This document contains no calculations or measurements, only machine-learned estimates of what each named method would give. Some random noise has been added.

With exchange and correlation described by ML-predicted r2SCAN, the relaxed interfacial work of separation for baddeleyite-type HfO2(001) coated with Sn(100), with S at 0.33 monolayer coverage at the boundary (remark: not checked against measurements) is 0.5 J/m2.
The ML-predicted r2SCAN number for the segregation energy (minimum dopant energy over interface sites minus its energy within the semiconductor) of Sb occupying one Si site at the PdTe (relaxed from COD 1538227)/SiGe(001) interface (remark: an idealized interface) is -0.89 eV.
Checked the ML-predicted HSE06 neutral binding energy (referenced to the two isolated neutral defects, positive if pairing is favoured) for a single Mn atom replacing Si immediately neighbouring the Ga_N substitutional defect in orthorhombic Si2N2O and got about 2.41 eV.
The ML-predicted r2SCAN number for the relaxed separation energy per unit area of a film of Ag(001) on Ti-ended Ti2SC(0001) (211 MAX structure) with Mg at a coverage of 3/4 ML at the interface (remark: not checked against measurements) is about 1.8 J/m².
Within the ML-predicted r2SCAN approximation, the dopant segregation energy (best interface site relative to the semiconductor interior, negative if the interface is preferred) for Au on Si(110) with Ge on a host lattice site at the interface (remark: an idealized interface) takes the value -0.06 eV.
Checked the ML-predicted r2SCAN+rVV10 separation energy per unit area (after relaxation, impurity kept on the side that minimizes the energy) for a film of Sr(111) on N-ended ε-Fe2N-type Ta2N(-12-11) with 7.8e14 atoms/cm² of Zr at the interface (remark: this method has passed no lab check, and failed one on pairs that react) and got 1.5 J/m².
With the ML-predicted HSE06 functional, the pair dissociation energy (energy needed to split the neutral pair into isolated neutral defects) for one C atom in place of a host O atom paired with a single Mn interstitial at nearest-neighbour distance in MgO (Fm-3m) works out to 6.8 eV.
The entry for interstitial Sc where amorphous La2O3 meets Ge(001) (remark: an idealized interface; a learned potential made the glass) records the ML-predicted r2SCAN solute segregation energy (energy with the dopant at its preferred interface site less that with it in the semiconductor) as -5.88 eV.
In the ML-predicted HSE06 description of a complex of the Sn-on-Ga substitution and one Sn atom in place of a host Ga atom at nearest-neighbour separation in zinc-blende GaSb, the binding energy (cost of moving the two defects far apart, all species neutral) is about 0.8 eV.
With exchange and correlation described by ML-predicted HSE06, the pair binding energy for the As-on-W substitution immediately neighbouring a single Fe interstitial in bulk 2H-WS2 (remark: all defects neutral) is 1.8 eV.
Method: ML-predicted r2SCAN; property: segregation energy (energy change on moving the dopant from inside the semiconductor to its most stable interface site); structure: a single Hf interstitial at the boundary between Si3Ge(001) and a film of amorphous Al0.5Ca0.5O0.91N0.23 (remark: an idealized interface; a learned potential made the glass); value: -2.6 eV.
